Estimates for ideal, clean interfaces

Task: estimate the ML-r2SCAN+rVV10 result for a Hf (0001)/NaBiO<sub>3</sub> (0001) stack (remark: this method failed a lab check: work of separation).
Answer: work of separation 8.6 J/m²

Task: estimate the ML-r2SCAN+rVV10 result for an YGa<sub>2</sub> (0001)/hexagonal CdSe (0001)A stack (remark: this method failed a lab check: work of separation).
Answer: work of separation 2.14 J/m²

Q: What does ML-r2SCAN+rVV10 give for Fm-3m Ac(100) on P6/mmm LaGa2(10-11)?
A: The work of separation is 1.82 J/m².

Task: estimate the ML-r2SCAN+rVV10 result for a MoP<sub>2</sub> (010)/Cr<sub>3</sub>C (001) stack.
Answer: work of separation 5.07 J/m²

Task: estimate the ML-r2SCAN+rVV10 result for a Sc<sub>2</sub>C (01-11)/Dy (0001) stack.
Answer: work of separation 2.21 J/m²

Task: estimate the ML-r2SCAN+rVV10 result for P63/mmc VP(10-10) on Pm-3m YPt3(100).
Answer: work of separation 3.69 J/m²

Q: What does ML-r2SCAN+rVV10 give for a Nb<sub>2</sub>B<sub>3</sub> (010)/RuO<sub>2</sub> (100) stack?
A: The work of separation is 4.72 J/m².

Task: estimate the ML-r2SCAN+rVV10 result for Pnma PbCl2(100) on Pnma GaO2H(100).
Answer: work of separation 0.43 J/m²

Task: estimate the ML-r2SCAN+rVV10 result for a K<sub>2</sub>S (111)/CdF<sub>2</sub> (111) stack.
Answer: work of separation 0.35 J/m²

Task: estimate the ML-r2SCAN+rVV10 result for a Rh (100)/K<sub>2</sub>MgH<sub>4</sub> (001) stack (remark: this method failed a lab check: work of separation).
Answer: work of separation 1.24 J/m²

Task: estimate the ML-r2SCAN+rVV10 result for a Pb (111)/Ti<sub>5</sub>Si<sub>3</sub> (0001) stack.
Answer: work of separation 2.01 J/m²

Q: What does ML-r2SCAN+rVV10 give for a Ni<sub>3</sub>P (110)/HoAs (100) stack?
A: The work of separation is 1.83 J/m².

Q: What does ML-r2SCAN+rVV10 give for a Cr<sub>2</sub>AlC (0001)/TiSi<sub>2</sub> (010) [Fddd] stack?
A: The work of separation is 4.75 J/m².

Task: estimate the ML-r2SCAN+rVV10 result for Fddd TiSi2(010) on Fm-3m Ir(100).
Answer: work of separation 5.25 J/m²

Task: estimate the ML-r2SCAN+rVV10 result for P21/m TiS3(001) on Pbca HfO2(010).
Answer: work of separation 0.31 J/m²

Q: What does ML-r2SCAN+rVV10 give for Pnma InSbS3(001) on Fm-3m Li3Sb(111)?
A: The work of separation is 0.78 J/m².